Approximate values from a learned model (not calculations).

With ML-r2SCAN, we obtain for Ru3Co2 (R-3m) a theoretical density of 11.1 g/cc.

Calculations on RbY2Th2N5 (R-3m) with ML-r2SCAN+rVV10 yield a theoretical density of 7.61 g/cc.

With ML-r2SCAN+rVV10, we obtain for Ni8Al4BiSb3 (P-43m) a theoretical density of 8.06 g/cc.

Calculations on Ni3In2Ca5 (C2/m) with ML-r2SCAN yield a theoretical density of 4.06 g/cc.